Formula & Functional & Remark & Density ρ [g/cm³] \\
\hline
amorphous Al82Fe18 oxide & ML-r²SCAN+rVV10 & a learned potential made the glass & 3.51 \\
amorphous Sb69Si22Ga9 oxide & ML-r²SCAN+rVV10 & a learned potential made the glass & 4.90 \\
melt-quenched amorphous Ti$_{54}$Ga$_{10}$Si$_{14}$S$_{22}$ & ML-r²SCAN+rVV10 & a learned potential made the glass & 4.60 \\
melt-quenched amorphous Mo$_{70}$Fe$_{23}$N$_{7}$ & ML-r²SCAN & a learned potential made the glass & 9.40 \\
melt-quenched amorphous (ZrO$_{2}$)$_{0.743}$(Nb$_{2}$O$_{5}$)$_{0.093}$(TiO$_{2}$)$_{0.164}$ & ML-r²SCAN+rVV10 & a learned potential made the glass & 5.19 \\
amorphous Fe49Hf32Si19 & ML-r²SCAN & a learned potential made the glass & 10.15 \\
amorphous Zr60Pb40 oxide & ML-r²SCAN+rVV10 & a learned potential made the glass & 6.56 \\
melt-quenched amorphous (Bi$_{2}$O$_{3}$)$_{0.25}$(TeO$_{2}$)$_{0.395}$(TiO$_{2}$)$_{0.289}$(Al$_{2}$O$_{3}$)$_{0.066}$ & ML-r²SCAN+rVV10 & a learned potential made the glass & 6.31 \\
melt-quenched amorphous (Bi$_{2}$O$_{3}$)$_{0.361}$(SiO$_{2}$)$_{0.639}$ & ML-r²SCAN+rVV10 & a learned potential made the glass & 6.11 \\
melt-quenched amorphous (ZrO$_{2}$)$_{0.8}$(ZnO)$_{0.2}$ & ML-r²SCAN+rVV10 & a learned potential made the glass & 5.55 \\
melt-quenched amorphous (GeO$_{2}$)$_{0.876}$(Y$_{2}$O$_{3}$)$_{0.124}$ & ML-r²SCAN+rVV10 & a learned potential made the glass & 4.42 \\
melt-quenched amorphous Ti$_{0.7}$Na$_{0.27}$Sr$_{0.03}$O$_{1.119}$N$_{0.297}$ & ML-r²SCAN+rVV10 & a learned potential made the glass & 3.75 \\
amorphous Sr85Ge9P6 oxide & ML-r²SCAN+rVV10 & a learned potential made the glass & 4.46 \\
melt-quenched amorphous Au$_{28}$Zr$_{11}$B$_{61}$ & ML-r²SCAN & a learned potential made the glass & 10.45 \\
a-Co$_{62}$Sn$_{27}$B$_{11}$ & ML-r²SCAN & a learned potential made the glass & 8.39 \\
a-Zr$_{73}$Nb$_{27}$ & ML-r²SCAN & a learned potential made the glass & 6.96 \\